At the ML-r2SCAN level, orthorhombic Ba<sub>5</sub>Re<sub>2</sub>O<sub>10</sub> (C222<sub>1</sub>) shows a conduction-band effective mass of 5.4 mₑ. According to ML-r2SCAN+rVV10, orthorhombic PuTeBr (Cmcm) has a conduction-band effective mass of 7.5 mₑ. According to ML-r2SCAN+rVV10, monoclinic KAgBiCl<sub>6</sub> (C2) has a conduction-band effective mass of 15.8 mₑ. According to ML-HSE06 with spin-orbit coupling where it matters, over all directions, LaSiTe3 (R-3) has a conduction-band effective mass of 0.59 mₑ. At the ML-r2SCAN+U level, BiGeInO6 (P-31c) shows a conduction-band effective mass of 0.187 mₑ. At the ML-r2SCAN level, SrAg2Nb2O7 (Cmm2) shows a conduction-band effective mass of 0.64 mₑ. According to ML-r2SCAN+rVV10, cubic ordered AgBr<sub>0.75</sub>Cl<sub>0.25</sub> (Pm-3m) has a conduction-band effective mass of 0.222 mₑ. According to ML-r2SCAN, orthorhombic SnHg<sub>7</sub>N<sub>14</sub>O<sub>44</sub> (C222) has a conduction-band effective mass of 0.94 mₑ. At the ML-r2SCAN level, CsNaH2 (P4/nmm) shows a conduction-band effective mass of 0.53 mₑ. According to ML-HSE06 with spin-orbit coupling where it matters, over all directions, monoclinic Hf<sub>3</sub>OSe<sub>5</sub> (P2<sub>1</sub>/m) (carriers: electrons) has a conduction-band effective mass of 0.63 mₑ. According to ML-r2SCAN, monoclinic MnIn<sub>2</sub>Se<sub>2</sub>S<sub>2</sub> (P2<sub>1</sub>) has a conduction-band effective mass of 0.270 mₑ. At the ML-HSE06 with spin-orbit coupling where it matters, over all directions level, BaMgGe (Pnnm) shows a conduction-band effective mass of 0.275 mₑ.